Estimates for ideal, clean interfaces

crystal	theory	remark	result
Fm-3m Ni(110) on Pm-3m RuAl(110)	ML-predicted r2SCAN+rVV10	-	work of interfacial separation 4.5 J/m^2
hexagonal SrPd5(10-10) grown on hexagonal Pt2Si3(0001)	ML-predicted r2SCAN+rVV10	-	work of interfacial separation 3.9 J/m^2
cubic Lu2Ti2O7(100) grown on monoclinic TaON(100)	ML-predicted r2SCAN+rVV10	-	work of interfacial separation 1.8 J/m^2
cubic VIr3(110) grown on orthorhombic MgSiN2(010)	ML-predicted r2SCAN+rVV10	this method failed a lab check: work of separation	work of interfacial separation 2.6 J/m^2
tetragonal TiH2(101) grown on cubic Li2Te(111)	ML-predicted r2SCAN+rVV10	this method failed a lab check: work of separation	work of interfacial separation 0.4 J/m^2
hexagonal Hf(0001) grown on cubic Ba2MgWO6(111)	ML-predicted r2SCAN+rVV10	this method failed a lab check: work of separation	work of interfacial separation 1.8 J/m^2
hexagonal TaB2(0001) grown on hexagonal RhTe(10-10)	ML-predicted r2SCAN+rVV10	-	work of interfacial separation 3.6 J/m^2
trigonal Ta2N(0001) grown on rhombohedral B6O(10-11)	ML-predicted r2SCAN+rVV10	this method failed a lab check: work of separation	work of interfacial separation 4.9 J/m^2
cubic InSb(110) grown on tetragonal AlInP2(100) [zincblende (110)]	ML-predicted r2SCAN+rVV10	-	work of interfacial separation 0.7 J/m^2
cubic YPd3(100) grown on cubic NaI(100)	ML-predicted r2SCAN+rVV10	this method failed a lab check: work of separation	work of interfacial separation 0.8 J/m^2
tetragonal BaWO4(001) grown on cubic YN(100)	ML-predicted r2SCAN+rVV10	-	work of interfacial separation 0.8 J/m^2
cubic HoRh(111) grown on cubic MgAu(111)	ML-predicted r2SCAN+rVV10	-	work of interfacial separation 3.2 J/m^2
cubic K(110) grown on trigonal NiTe2(0001)	ML-predicted r2SCAN+rVV10	-	work of interfacial separation 0.8 J/m^2
hexagonal YCu5(10-10) grown on tetragonal TiSb2(110)	ML-predicted r2SCAN+rVV10	-	work of interfacial separation 2.2 J/m^2
Ta(110) on YB6(111) (calcium hexaboride structure)	ML-predicted r2SCAN+rVV10	this method has passed no lab check, and failed one on pairs that react	work of separation (WoS) 4.4 J/m^2
cubic YB12(111) grown on tetragonal MgH2(101)	ML-predicted r2SCAN+rVV10	this method failed a lab check: work of separation	work of interfacial separation 2.7 J/m^2
Fm-3m Pt(111) on I4/mcm Ta5Ge3(110)	ML-predicted r2SCAN+rVV10	-	work of interfacial separation 5.4 J/m^2
cubic K2Se(110) grown on trigonal Si3N4(10-10)	ML-predicted r2SCAN+rVV10	-	work of interfacial separation 2 J/m^2
MoO2(−101) (tugarinovite type)/RuAl(110) interface	ML-predicted r2SCAN+rVV10	this method has passed no lab check, and failed one on pairs that react	work of separation (WoS) 1.9 J/m^2
Fm-3m NdN(100) on Immm CsS(011)	ML-predicted r2SCAN+rVV10	-	work of interfacial separation 0.4 J/m^2
hexagonal MgB2(0001) grown on cubic CdS(111)A	ML-predicted r2SCAN+rVV10	this method failed a lab check: work of separation	work of interfacial separation 1.2 J/m^2
cubic TbZn(100) grown on hexagonal YSi2(11-20)	ML-predicted r2SCAN+rVV10	-	work of interfacial separation 2.4 J/m^2
tetragonal CuAl2(101) grown on orthorhombic VB(010)	ML-predicted r2SCAN+rVV10	-	work of interfacial separation 4 J/m^2
rhombohedral HgIn(10-14) grown on monoclinic Ni3Sn4(20-1)	ML-predicted r2SCAN+rVV10	-	work of interfacial separation 1.8 J/m^2
orthorhombic TaB(010) grown on tetragonal NbTe4(100)	ML-predicted r2SCAN+rVV10	-	work of interfacial separation 2.5 J/m^2
tetragonal ZrS(001) grown on cubic RuAl(100)	ML-predicted r2SCAN+rVV10	-	work of interfacial separation 3.2 J/m^2
cubic Ba3SnO(100) grown on tetragonal CdSiAs2(101)	ML-predicted r2SCAN+rVV10	this method failed a lab check: work of separation	work of interfacial separation 1.3 J/m^2
hexagonal Zr3Al3C5(0001) grown on hexagonal PbI2(0001) [4H polytype]	ML-predicted r2SCAN+rVV10	this method failed a lab check: work of separation	work of interfacial separation 0.5 J/m^2
Pt(001) on SnO2(100) (rutile structure)	ML-predicted r2SCAN+rVV10	this method failed a lab check: a work of adhesion's change between two substrates	work of separation (WoS) 1.8 J/m^2
hexagonal ZnS(10-10) grown on hexagonal Li3N(11-20)	ML-predicted r2SCAN+rVV10	-	work of interfacial separation 1.5 J/m^2
orthorhombic ZrPtGe(100) grown on tetragonal Ti5Se4(110)	ML-predicted r2SCAN+rVV10	-	work of interfacial separation 2 J/m^2
cubic La(110) grown on cubic VH2(110)	ML-predicted r2SCAN+rVV10	-	work of interfacial separation 2 J/m^2